Machine-learning estimates, not calculations

3C-SiC, As_Si-N_C pair by ML-predicted HSE06 => fixed-charge binding energy for As_Si(+1) + N_C(+1) + 2 e⁻ → As_Si–N_C(0) 0.39 eV